Rough figures, taken from calculations and perturbed at random

## m-HfO$_2$, nitrogen–scandium complex ($\mathrm{N_{O}}$–$\mathrm{Sc_{Hf}}$)
approximate HSE06 results
E$_{bind}$ for $\mathrm{N_{O}}$ (q = -1) + $\mathrm{Sc_{Hf}}$ (q = -1) ⇌ ($\mathrm{N_{O}}$–$\mathrm{Sc_{Hf}}$) (q = -2) (positive means attraction): -0.47 eV

## orthorhombic Si$_2$N$_2$O (Cmc2$_1$), aluminum–vacancy complex ($\mathrm{Al_{Si}}$–$\mathrm{V_{N}}$)
approximate HSE06 results
remark: Al_Si–v_N can rearrange into a lower defect; v_N(0) can rearrange into a lower defect; v_N can rearrange into a lower defect
E$_{bind}$ for neutral pair from neutral constituents (positive means attraction): 4.31 eV

## wurtzite GaN (P6$_3$mc), arsenic–lithium complex ($\mathrm{As_{N}}$–$\mathrm{Li_{Ga}}$)
approximate HSE06 results
remark: As_N–Li_Ga(+4) can rearrange into a lower defect; As_N–Li_Ga(+4) may not be converged; As_N–Li_Ga can rearrange into a lower defect; a lower state of As_N–Li_Ga(+4) may be missing
E$_{bind}$ for $\mathrm{As_{N}}$ (q = +1) + $\mathrm{Li_{Ga}}$ (q = +1) + 2 h⁺ ⇌ ($\mathrm{As_{N}}$–$\mathrm{Li_{Ga}}$) (q = +4) (positive means attraction): 4.58 eV

## hexagonal La2O3 (P-3m1), vacancy of O next to a vacancy of O
approximate HSE06 results
E$_{bind}$ for $\mathrm{V_{O}}$ (q = -2) + $\mathrm{V_{O}}$ (q = -2) ⇌ ($\mathrm{V_{O}}$–$\mathrm{V_{O}}$) (q = -4) (positive means attraction): 0.08 eV

## 2H-WS2 (P63/mmc), vacancy of S next to a vacancy of W
approximate HSE06 results
E$_{bind}$ for $\mathrm{V_{S}}$ (q = 0) + $\mathrm{V_{W}}$ (q = -2) ⇌ ($\mathrm{V_{S}}$–$\mathrm{V_{W}}$) (q = -2) (positive means attraction): 2.04 eV

## cubic Sc$_2$O$_3$, aluminum–vacancy complex ($\mathrm{Al_{Sc}}$–$\mathrm{V_{Sc}}$)
approximate HSE06 results
remark: the host may rearrange around Al_Sc–v_Sc(+1); the host may rearrange around v_Sc(+1)
E$_{bind}$ for $\mathrm{Al_{Sc}}$ (q = 0) + $\mathrm{V_{Sc}}$ (q = +1) ⇌ ($\mathrm{Al_{Sc}}$–$\mathrm{V_{Sc}}$) (q = +1) (positive means attraction): 0.53 eV

## tetragonal rutile SnO$_2$, gallium–gallium complex ($\mathrm{Ga_{Sn}}$–$\mathrm{Ga_{Sn}}$)
approximate HSE06 results
E$_{bind}$ for E$_F$ at midgap (positive means attraction): -0.57 eV

## θ-Al$_2$O$_3$, fluorine–gallium complex ($\mathrm{F_{O}}$–$\mathrm{Ga_{Al}}$)
approximate HSE06 results
E$_{bind}$ for E$_F$ at midgap (positive means attraction): 0.11 eV